# Surrogate-model predictions for possibly hypothetical materials

* amorphous Zn61Co22Si17 oxide: ML-r2SCAN+rVV10 (remark: a learned potential made the glass) average bond distance 1.923 Å
* Zr0.44Ta0.36Ti0.12Al0.08Ox glass: ML-r2SCAN+rVV10 (remark: a learned potential made the glass) average bond distance 2.037 Å
* Ti0.49Al0.46Ge0.05Ox glass: ML-r2SCAN+rVV10 (remark: a learned potential made the glass) average bond distance 1.881 Å
* Hf0.54Ti0.2P0.13Y0.13Ox glass: ML-r2SCAN+rVV10 (remark: a learned potential made the glass) average bond distance 2.057 Å